YTaPd2Sn2 (Pmn21) was studied in ML-r2SCAN meta-GGA, where its electron effective mass equals 0.69 mₑ.

Within ML-r2SCAN meta-GGA, the Nb$_3$Au/a-HfSiO$_4$ interface (remark: a learned potential made the glass) is found to have an unrelaxed W$_{ad}$ of 1.25 J/m2.

the lanthanum scandium oxide(010) surface (Pnma) (from the bulk band edges) was studied in ML-r2SCAN meta-GGA, where its valence band maximum below the vacuum level equals 4.49 eV.

Within ML-DFT-LDA, the SnNi$_6$Zr(010) surface (Pmn2$_1$) is found to have a workfunction of 4.74 eV.

RuMnTiSb (F-43m) was studied in ML-r2SCAN meta-GGA, where its estimated band gap equals 0.21 eV.

gallium orthovanadate (P2$_1$/c) was studied in ML-r²SCAN, quasi-harmonic to first order, where its r²SCAN orientation-averaged coefficient of linear thermal expansion at 300 K equals 7.3 ppm/K.

Within ML-r²SCAN+rVV10, CsNaC$_{14}$Tl$_6$ (P6) is found to have a modulus of rigidity (G) of 30.7 GPa.

Within ML-r2SCAN meta-GGA, Zn$_5$Rh$_2$ (R-3m) is found to have an estimated band gap of 0.00 eV.

Within ML-r2SCAN meta-GGA, InZr$_2$Y (P4/mmm) is found to have a ΔE$_f$ of -0.24 eV/atom.

V$_{\mathrm{Zn}}$ in Be$_3$ZnSe$_4$ (R3m) (at the chemical potential limit most favorable to the defect) was studied in ML-r²SCAN with HSE06 band edges (remark: further charges may be stable), where its formation energy with the Fermi level at midgap equals -0.13 eV.

Within ML-r²SCAN+rVV10 with HSE06 band edges, interstitial H in Rb2Y2HfS6 (C2/m) (in the growth that favours it most) (remark: further charges may be stable) is found to have a formation energy with the Fermi level at midgap of 1.32 eV.

Ge/GaAs0.5Sb0.5 on Si0.5Ge0.5(110) was studied in ML-HSE06 + SOC (remark: this method failed a lab check), where its band offset CBM(GaAs$_{0.5}$Sb$_{0.5}$) − CBM(Ge) equals -0.02 eV.